ML estimates for possibly hypothetical materials:

Calculations on the In0.3125Ga0.6875As0.4375P0.5625/Al0.6875Ga0.3125As0.4375P0.5625 heterojunction grown on In0.0625Al0.9375P(110) with ML-HSE06+SOC (remark: this method failed a lab check) yield a band offset CBM(Al0.6875Ga0.3125As0.4375P0.5625) − CBM(In0.3125Ga0.6875As0.4375P0.5625) of -0.09 eV.